{"compound": "triclinic K2Hf3Si6(Si2)", "space_group": "P-1", "method": "ML-HSE06", "remark": "without LO-TO splitting", "highest phonon wavenumber at q = 0 (without LO–TO splitting) [cm⁻¹]": 447}
{"compound": "monoclinic K2UO2S2", "space_group": "C2/m", "method": "ML-r²SCAN", "remark": "without LO-TO splitting", "highest phonon wavenumber at q = 0 (without LO–TO splitting) [cm⁻¹]": 754}
{"compound": "monoclinic TlGaSe2", "space_group": "Cc", "method": "ML-r²SCAN", "remark": "without LO-TO splitting", "highest phonon wavenumber at q = 0 (without LO–TO splitting) [cm⁻¹]": 267}
{"compound": "monoclinic CrH2P3O10·2H2O", "space_group": "P2/c", "method": "ML-r2SCAN+U+rVV10", "remark": "without LO-TO splitting", "highest phonon wavenumber at q = 0 (without LO–TO splitting) [cm⁻¹]": 3682}